ML-DFT-r2SCAN predicts that a-W7Ni3 (remark: a learned potential made the glass; the modulus is about 15% above a fully relaxed glass's) has a Young modulus of 206 GPa.

ML-DFT-r2SCAN gives non-crystalline W-Si-Mg (42 at.% Si and 15 at.% Mg, balance W) (remark: a learned potential made the glass; the modulus is about 15% above a fully relaxed glass's) a Young modulus of 171 GPa.

ML-r2SCAN+rVV10 predicts that non-crystalline Si-Al (23 at.% Al, balance Si, density 2.377 g/cm³) (remark: a learned potential made the glass) has a Young modulus of 115 GPa.

ML-r2SCAN+rVV10 predicts that non-crystalline Se-Ga-As-Te (18 at.% Ga, 5 at.% As and 4 at.% Te, balance Se) (remark: a learned potential made the glass) has a Young modulus of 19.0 GPa.